# ML estimates for possibly hypothetical materials (not calculations)

| crystal | functional | interface dipole [eV] |
|---|---|---|
| Pm-3m YAg(110) on F-43m BN(100) | ML-r²SCAN+rVV10 | -1.90 |
| InS(010) [Pnnm] deposited on CdTe(110) [F-43m] | ML-r²SCAN+rVV10 | 1.11 |
| ZnSnSb2(110) [I-42d] deposited on ZnTe(110) [F-43m] | ML-r²SCAN+rVV10 | -0.01 |
| I41/a BaWO4(112) on Fd-3m Ca2Ta2O7(100) | ML-r²SCAN+rVV10 | -0.89 |
| CuAl2(110) [I4/mcm] deposited on Bi2GeTe4(0001) [R-3m] | ML-r²SCAN+rVV10 | 0.13 |
| AuZn(111) [Pm-3m] deposited on InGaSb2(100) [P-4m2] [zincblende (110)] | ML-r²SCAN+rVV10 | 0.21 |
| Nb(100) [Im-3m] deposited on HfS2(0001) [P-3m1] | ML-r²SCAN+rVV10 | -1.51 |
| Ag2ZnSnS4(001) [I-42m] deposited on 4H SiC(11-20) | ML-r²SCAN+rVV10 | -0.91 |
| Fm-3m LiF(100) on P-3m1 MgI2(0001) | ML-r²SCAN+rVV10 | -0.14 |
| Pt(100) [Fm-3m] deposited on Cs2Se3(010) [Cmc21] | ML-r²SCAN+rVV10 | 3.22 |
| Ni3P(100) [I-4] deposited on SnS(100) [Pnma] | ML-r²SCAN+rVV10 | 0.75 |
| Sr3GaN3(0001) [P63/m] deposited on GaF3(11-20) [R-3c], fit 2 | ML-r²SCAN+rVV10 | -3.74 |
| Y6WO12(11-20) [R-3] deposited on Ca2SnO4(010) [Pbam] | ML-r²SCAN+rVV10 | -1.33 |
| Fm-3m Pt(111) on F-43m CdTe(110) | ML-r²SCAN+rVV10 | 1.46 |
| ZnS(110) [F-43m] deposited on Si(100) [Fd-3m], fit 2 | ML-r²SCAN+rVV10 | -0.25 |
| GeTe(100) [Fm-3m] deposited on MgB4(100) [Pnma] | ML-r²SCAN+rVV10 | 0.70 |
| Cmcm Sr2Ta2O7(010) on P-4m2 ErGaAs2(100) [zincblende (110)] | ML-r²SCAN+rVV10 | -1.33 |
| In4Sn3O12(01-1) [P-1] deposited on Ge(110) [Fd-3m], fit 2 | ML-r²SCAN+rVV10 | 0.32 |
| SrF2(111) [Fm-3m] deposited on SnF4(001) [I4/mmm] | ML-r²SCAN+rVV10 | -0.23 |
| WN(10-10) [P-6m2] deposited on MgSc2S4(100) [Fd-3m] | ML-r²SCAN+rVV10 | -0.42 |
| CaF2(111) [Fm-3m] deposited on LiTa3O8(110) [C2/c] | ML-r²SCAN+rVV10 | -1.47 |
| LaAlO3(110) [Pm-3m] deposited on Y3TaO7(100) [C2221], fit 2 | ML-r²SCAN+rVV10 | 1.39 |
| Li2S(110) [Fm-3m] deposited on Ba2ZnN2(110) [I4/mmm] | ML-r²SCAN+rVV10 | 1.42 |
| La2O2Te(103) [I4/mmm] deposited on Te2O5(001) [P21], fit 3 | ML-r²SCAN+rVV10 | -1.50 |